Estimates for ideal, clean interfaces

Compound & Theory & Remark & Interfacial work of separation [J/m^2] \\
\hline
perovskite Ti$_{3}$AlC (100)/AlB2-type YSi$_{2}$ (11-20) & estimated r2SCAN+rVV10 & - & 2.8 \\
cubic PtP$_{2}$ (100)/orthorhombic In$_{4}$Se$_{3}$ (010) & estimated r2SCAN+rVV10 & - & 0.66 \\
I4/mmm NbGa3(112) on C2/c GdNbO4(010) & estimated r2SCAN+rVV10 & this method failed a lab check: work of separation & 1.24 \\
orthorhombic CrB (021)/cubic BaNbO$_{3}$ (111) & estimated r2SCAN+rVV10 & - & 4.16 \\
P63mc Ru7B3(10-10) on Cmcm CaTi2O4(001) & estimated r2SCAN+rVV10 & - & 2.75 \\
tetragonal AlGaAs$_{2}$ (100) [zincblende (110)]/α-SrTa$_{2}$O$_{6}$ (100) & estimated r2SCAN+rVV10 & - & 1.52 \\
body-centered tetragonal In (110)/rhombohedral RbTmO$_{2}$ (10-11) & estimated r2SCAN+rVV10 & this method failed a lab check: work of separation & 0.43 \\
D022 NbGa$_{3}$ (112)/hexagonal Ti (10-10) & estimated r2SCAN+rVV10 & - & 3.97 \\